{"formula": "β-Ga2O3(001)/ZrVSi interface", "xc": "ML-r2SCAN with HSE06 band edges", "remark": "this method failed a lab check", "n-type barrier height [eV]": -0.05}
{"formula": "ZrSiO4", "sg": "I41/a", "case": "Ru on Zr's site", "xc": "ML-HSE", "remark": "further charges may be stable", "(0/+) CTL above the VBM [eV]": 0.92}
{"formula": "KBa2SnSbH2(CN2)", "sg": "#156", "case": "(11-20) facet, from the bulk band edges", "xc": "ML-r2SCAN+rVV10", "E_vac − E_VBM [eV]": 3.37}
{"formula": "In4Ta2Ti5", "sg": "#139", "xc": "ML-r²SCAN", "shear modulus [GPa]": 56}
{"formula": "amorphous Ge8Te65S27", "xc": "ML-r2SCAN+rVV10", "remark": "a learned potential made the glass", "ρ [g/cm3]": 4.88}
{"formula": "CeCl6Cu2", "sg": "#146", "case": "at T = 300 K", "xc": "ML-r2SCAN+rVV10", "κL (isotopically pure) [W/mK]": 0.99}
{"formula": "Ba0.5Ca0.5Zr0.5Hf0.5O3/KTaO3 on Sr0.5Pb0.5SnO3(001)", "xc": "an ML model of a dielectric-dependent hybrid+SOC", "remark": "this method failed a lab check", "valence band offset (Ba0.5Ca0.5Zr0.5Hf0.5O3 relative to KTaO3) [eV]": -0.42}
{"formula": "Al2O8Si2Sn", "sg": "#15", "xc": "ML-r²SCAN", "remark": "without LO-TO splitting", "highest Γ-point phonon frequency [1/cm]": 1150}
{"formula": "As2Co2MgO8", "sg": "#74", "xc": "ML-r2SCAN+U", "remark": "without LO-TO splitting", "highest Γ-point phonon frequency [1/cm]": 890}
{"formula": "In0.25Ga0.75As0.0625P0.9375/GaAs0.75Sb0.25 on Al0.25Ga0.75As(001)", "xc": "ML-HSE06+SOC", "remark": "this method failed a lab check", "conduction band offset (GaAs0.75Sb0.25 relative to In0.25Ga0.75As0.0625P0.9375) [eV]": -0.23}
{"formula": "amorphous Ni65Ti35 oxide", "xc": "ML-r2SCAN+rVV10", "remark": "a learned potential made the glass", "ρ [g/cm3]": 4.92}
{"formula": "BGeO5Sc", "sg": "#194", "xc": "ML-r²SCAN", "predicted band-gap energy [eV]": 3.78}
{"formula": "Er2AlP", "sg": "Cmcm", "case": "(130) surface", "xc": "ML-r2SCAN+rVV10", "work function [eV]": 3.70}
{"formula": "AsIn2Pt2 (11-20) surface", "sg": "#156", "xc": "ML-r²SCAN", "work function [eV]": 4.55}
{"formula": "Cs4FeO3", "sg": "#2", "case": "at T = 300 K", "xc": "ML-r2SCAN+U+rVV10", "κL (isotopically pure) [W/mK]": 0.63}
{"formula": "V2H on AlSb(110)", "xc": "ML-r²SCAN", "interfacial energy [J/m^2]": 0.99}
{"formula": "SrLa2In6Ag15", "sg": "P21/m", "xc": "ML-r²SCAN", "predicted band-gap energy [eV]": 0.00}
{"formula": "Ac3Bi5Ti (10-10) surface", "sg": "#193", "xc": "ML-r2SCAN+rVV10", "surface energy [J/m^2]": 0.69}
{"formula": "Gd2PbRh2 (103) surface", "sg": "#71", "xc": "ML-GGA-PBEsol", "work function [eV]": 3.61}
{"formula": "ClHMnSe", "sg": "#216", "xc": "ML-r2SCAN+rVV10", "effective mass of holes [mₑ]": 1.40}
{"formula": "As2In2Se7Zn7 (103) surface", "sg": "#22", "case": "from the bulk band edges", "xc": "ML-HSE", "E_vac − E_VBM [eV]": 5.85}
{"formula": "Be2Mg10Mo3N14", "sg": "#62", "xc": "ML-r²SCAN", "conduction-band effective mass [mₑ]": 2.44}
{"formula": "AgLiSnS3", "sg": "Cmcm", "case": "Li on Sn's site, in the growth that favours it most", "xc": "ML-r2SCAN with HSE06 band edges", "remark": "further charges may be stable", "formation energy (EF = Eg/2) [eV]": 1.36}
{"formula": "Au2Mg7Ni2 (013) surface", "sg": "#44", "xc": "ML-r²SCAN", "surface energy [J/m^2]": 1.01}